ML estimates for known or invented materials (not simulated directly):

Mg3Pd3In2 (Immm)
functional: ML-DFT-r2SCAN
cohesive energy: 3.34 eV/atom